Estimates for ideal, clean interfaces

* cubic ErNiSb(110) with a cubic La(111) overlayer: estimated r2SCAN+rVV10 (remark: this method failed a lab check: work of separation) interfacial work of separation 2.12 J/m^2
* hexagonal ZrB2(0001) with a TiAl3-type NbGa3(112) overlayer: estimated r2SCAN+rVV10 interfacial work of separation 3.93 J/m^2